Estimates from a network trained on simulations for known or invented materials.

When a (101)-oriented Cr$_2$Ga$_{10}$Fe$_3$Ni$_5$ surface (I$\bar{4}$m2) is calculated with ML-DFT-r2SCAN, the E$_{vac}$ − E$_F$ is 4.50 eV.
When a (121)-oriented RhPdGe$_2$ surface (Pmc2$_1$) is calculated with ML-DFT-r2SCAN, the E$_{vac}$ − E$_F$ is 4.69 eV.
When the (041) surface of Y2CuSn6 (Cmmm) is calculated with ML-DFT-r2SCAN, the E$_{vac}$ − E$_F$ is 4.14 eV.
When a (011)-oriented Ta$_3$Nb$_2$Ge$_4$ surface (P2$_1$/c) is calculated with ML-DFT-r2SCAN, the E$_{vac}$ − E$_F$ is 4.26 eV.
We ran ML-DFT-r2SCAN on a (001)-oriented CaCoSi$_2$ surface (C2/c) and found that its E$_{vac}$ − E$_F$ is 3.66 eV.
We ran ML-DFT-r2SCAN on a (001)-oriented Tc$_2$Os$_3$C surface (Cm) and found that its E$_{vac}$ − E$_F$ is 5.16 eV.
When the (001) surface of Fe8C (I4/mmm) is calculated with ML-DFT-r2SCAN, the E$_{vac}$ − E$_F$ is 3.98 eV.
When the (11-24) surface of TmRuGaSe2 (P63/mmc) is calculated with ML-DFT-r2SCAN, the E$_{vac}$ − E$_F$ is 4.14 eV.